Machine-learning estimates (not calculations):

formula & space group & case & theory & remark & result \\
\hline
amorphous La56Ti28Al16 oxide & - & - & ML-r2SCAN & a learned potential made the glass & static relative permittivity 22.0 \\
tetragonal FeGeSm & P4/nmm & (001) surface & ML-r2SCAN & - & work function φ 2.40 eV \\
Sr4GeZr3O12 & C2 & - & ML-r2SCAN & - & effective mass of electrons 0.82 m0 \\
amorphous B53Ge32Si15 oxide & - & - & ML-r2SCAN+rVV10 & a learned potential made the glass & modulus of elasticity 34.9 GPa \\